Values estimated by a neural network for known or invented materials (not calculations)

| Crystal | Method | Remark | Work of separation [J/m²] |
|---|---|---|---|
| Zn(0001) on Al2SiO5(101) (andalusite structure) | ML-r2SCAN+rVV10 | this method failed a lab check | 0.5 |
| Sb(0001) in contact with rock salt-structured KCl(001) | ML-r2SCAN+rVV10 | this method failed a lab check | 0.2 |